# Values estimated by a neural network for possibly hypothetical materials (not simulated directly)

ML-r²SCAN + spin-orbit coupling run on orthorhombic MgPtP2O7 (Imma) finished: VB spin-splitting coefficient α = 0.000 eV Å
ML-r²SCAN + spin-orbit coupling run on monoclinic Ca2AgScSe4 (P2/m) finished: VB spin-splitting coefficient α = 0.000 eV Å
ML-r²SCAN + spin-orbit coupling run on tetragonal Ra2Sr4Y3Cl3O9 (P4/nmm) finished: VB spin-splitting coefficient α = 0.000 eV Å
ML-r²SCAN + spin-orbit coupling run on trigonal FrAgGa2Cl8 (P-3) finished: VB spin-splitting coefficient α = 0.000 eV Å
ML-r²SCAN + spin-orbit coupling run on SrSc2(SeO3)4 (P-1) finished: VB spin-splitting coefficient α = 0.000 eV Å
ML-r²SCAN + spin-orbit coupling run on Sr6Mg7F26 (Immm) finished: VB spin-splitting coefficient α = 0.000 eV Å
ML-r²SCAN + spin-orbit coupling run on triclinic C10H14Cl6N4Ge (P-1) finished: VB spin-splitting coefficient α = 0.000 eV Å
ML-r²SCAN + spin-orbit coupling run on monoclinic C6H16Ag2Br4P2 (P21/c) finished: VB spin-splitting coefficient α = 0.000 eV Å
ML-r²SCAN + spin-orbit coupling run on MgSiAs16Se21 (Pc) finished: VB spin-splitting coefficient α = 0.188 eV Å
ML-r²SCAN + spin-orbit coupling run on trigonal Rb4CeBe2Au2Br14 (P-3) finished: VB spin-splitting coefficient α = 0.000 eV Å
ML-r²SCAN + spin-orbit coupling run on rhombohedral Fr3Pt6Se16S2O9 (R-3m) finished: VB spin-splitting coefficient α = 0.000 eV Å
ML-r²SCAN + spin-orbit coupling run on trigonal RbKNaAs (P-3m1) finished: VB spin-splitting coefficient α = 0.000 eV Å
ML-r²SCAN + spin-orbit coupling run on orthorhombic GeTaO4 (Fmm2) finished: VB spin-splitting coefficient α = 0.080 eV Å
ML-r²SCAN + spin-orbit coupling run on orthorhombic K2BaBr4 (Pbam) finished: VB spin-splitting coefficient α = 0.000 eV Å
ML-r²SCAN + spin-orbit coupling run on hexagonal Be4B6O12S (P63mc) finished: VB spin-splitting coefficient α = 0.012 eV Å
ML-r²SCAN + spin-orbit coupling run on BiTaO4 (P21/m) finished: VB spin-splitting coefficient α = 0.000 eV Å
ML-r²SCAN + spin-orbit coupling run on orthorhombic LuCuSnS2Se (Cmcm) finished: VB spin-splitting coefficient α = 0.000 eV Å
ML-r²SCAN + spin-orbit coupling run on triclinic BaLa3Y2ScHfO12 (P-1) finished: VB spin-splitting coefficient α = 0.000 eV Å
ML-r²SCAN + spin-orbit coupling run on monoclinic K7Rb3Ag2BiSb3 (P21) finished: VB spin-splitting coefficient α = 0.160 eV Å
ML-r²SCAN + spin-orbit coupling run on tetragonal NaLiCuAsS4 (I-4) finished: VB spin-splitting coefficient α = 0.087 eV Å
ML-r²SCAN + spin-orbit coupling run on monoclinic Nd2AlMoO6 (P21/c) finished: VB spin-splitting coefficient α = 0.000 eV Å
ML-r²SCAN + spin-orbit coupling run on Sr5Si2N6 (C2/c) finished: VB spin-splitting coefficient α = 0.000 eV Å
ML-r²SCAN + spin-orbit coupling run on monoclinic ScTa2O6F (P21/c) finished: VB spin-splitting coefficient α = 0.000 eV Å
ML-r²SCAN + spin-orbit coupling run on monoclinic LiY(CO3)2 (C2/c) finished: VB spin-splitting coefficient α = 0.000 eV Å
ML-r²SCAN + spin-orbit coupling run on Lu4MnTeO8 (P21) finished: VB spin-splitting coefficient α = 0.110 eV Å
ML-r²SCAN + spin-orbit coupling run on trigonal Ra3Gd2UO9 (P-3m1) finished: VB spin-splitting coefficient α = 0.000 eV Å
ML-r²SCAN + spin-orbit coupling run on monoclinic LiNbSiSe5 (C2/c) finished: VB spin-splitting coefficient α = 0.000 eV Å
ML-r²SCAN + spin-orbit coupling run on triclinic C21H14F2O2 (P-1) finished: VB spin-splitting coefficient α = 0.000 eV Å
ML-r²SCAN + spin-orbit coupling run on triclinic Si7H12F2O (P-1) finished: VB spin-splitting coefficient α = 0.000 eV Å
ML-r²SCAN + spin-orbit coupling run on monoclinic HgBeS2 (Cm) finished: VB spin-splitting coefficient α = 0.168 eV Å
ML-r²SCAN + spin-orbit coupling run on orthorhombic MgCdTe2 (Pmn21) finished: VB spin-splitting coefficient α = 0.112 eV Å
ML-r²SCAN + spin-orbit coupling run on hexagonal K4Ag2H6F15 (P63mc) finished: VB spin-splitting coefficient α = 0.022 eV Å